formula & space group & case & method & remark & result \\
\hline
SrZn2InS4 & I-42m & ruthenium dopant on an indium site (Ru_In) & an ML model of the study of a defect (r2SCAN, against HSE06's band edges) & further charges may be stable & ΔE_f of the defect at midgap under optimal growth conditions for its formation 1.4 eV \\
ZnBaSe2 & Pmn21 & barium antisite on the zinc site (Ba_Zn), in the growth that favours it most & ML-r2SCAN+rVV10 with HSE06 band edges & further charges may be stable & formation energy with the Fermi level at midgap 1.7 eV \\
LiCd2AlS4 & Pmn21 & aluminum antisite on the cadmium site (Al_Cd), in the growth that favours it most & ML-r2SCAN with HSE06 band edges & further charges may be stable & formation energy with the Fermi level at midgap -0.4 eV \\
ZnAlSbTe & R3m & interstitial neon atom (Ne_i), in the growth that favours it most & ML-r2SCAN+rVV10 with HSE06 band edges & further charges may be stable & formation energy with the Fermi level at midgap 1.6 eV \\
Y2O3 & P-3m1 & zirconium dopant on an yttrium site (Zr_Y), in the growth that favours it most & ML-r2SCAN with HSE06 band edges & further charges may be stable & formation energy with the Fermi level at midgap -0.7 eV \\
CaAl2O(BO3)2 & R-3c & nickel dopant on a calcium site (Ni_Ca), in the growth that favours it most & ML-r2SCAN with HSE06 band edges & further charges may be stable & formation energy with the Fermi level at midgap 1.7 eV \\
YZnAsS & P3m1 & interstitial hydrogen atom (H_i) & an ML model of the study of a defect (r2SCAN, against HSE06's band edges) & further charges may be stable & ΔE_f of the defect at midgap under optimal growth conditions for its formation 1.5 eV \\
beta-HfB2O5 & - & interstitial hydrogen atom (H_i) & an ML model of the study of a defect (r2SCAN, against HSE06's band edges, with one trapped carrier's self-interaction removed) & further charges may be stable & ΔE_f of the defect at midgap under optimal growth conditions for its formation 1.5 eV \\
Be2Ge2AsP3 & C2 & N on Ge's site, in the growth that favours it most & ML-r2SCAN with HSE06 band edges & further charges may be stable & formation energy with the Fermi level at midgap 4.0 eV \\
HgS & P3221 & interstitial magnesium atom (Mg_i) & an ML model of the study of a defect (r2SCAN+rVV10, against HSE06's band edges) & further charges may be stable & ΔE_f of the defect at midgap under optimal growth conditions for its formation 1.6 eV \\
YN & Fm-3m & lanthanum dopant on an yttrium site (La_Y), in the growth that favours it most & ML-r2SCAN with HSE06 band edges & further charges may be stable & formation energy with the Fermi level at midgap 0.6 eV \\
orthorhombic CaBi2Ta2O9 & - & carbon dopant on a bismuth site (C_Bi), in the growth that favours it most & ML-r2SCAN with HSE06 band edges & further charges may be stable & formation energy with the Fermi level at midgap 2.6 eV \\
Cd2SnSiAs4 & I-4 & silicon vacancy (V_Si), in the growth that favours it most & ML-r2SCAN+rVV10 with HSE06 band edges & further charges may be stable & formation energy with the Fermi level at midgap 1.4 eV \\
Cd2P3Cl & C2/c & chlorine vacancy (V_Cl), in the growth that favours it most & ML-r2SCAN with HSE06 band edges & further charges may be stable & formation energy with the Fermi level at midgap 0.6 eV \\
BiS2 & C2/m & lead dopant on a bismuth site (Pb_Bi) & an ML model of the study of a defect (r2SCAN+rVV10, against HSE06's band edges) & further charges may be stable & ΔE_f of the defect at midgap under optimal growth conditions for its formation 0.1 eV \\
RbKMoO4 & Cc & rubidium interstitial (Rb_i), in the growth that favours it most & ML-r2SCAN with HSE06 band edges & further charges may be stable & formation energy with the Fermi level at midgap -0.1 eV \\